Neural-network predictions for real and hypothetical materials (not simulated directly)

ML-r2SCAN+rVV10 run on Na₃GdAs₂S₈(010) surface (C2/c, No. 15) finished: surface energy = 0.36 J m⁻²
ML-DFT (r2SCAN) run on Li₂Be₂SiTe(011̄8) surface (R3̄m, No. 166) finished: surface energy = 0.45 J m⁻²
ML-DFT (r2SCAN) run on Y₃Fe₂SiO₉(101̄0) surface (P6̄, No. 174) finished: surface energy = 1.13 J m⁻²
ML-DFT (r2SCAN) run on Al₃TiO₆(101) surface (P2/c, No. 13) finished: surface energy = 1.48 J m⁻²
ML-r2SCAN+U run on GeWO₄(131) surface (Cmmm, No. 65) finished: surface energy = 1.28 J m⁻²
ML-DFT (r2SCAN) run on CaGe₄(130) surface (Cmcm, No. 63) finished: surface energy = 0.55 J m⁻²
ML-DFT (r2SCAN) run on TaCoB2 (Pnma), (101) surface finished: surface energy = 3.32 J m⁻²
ML-DFT (r2SCAN) run on Nowotny phase Nb₅Si₃N(101̄0) surface finished: surface energy = 2.38 J m⁻²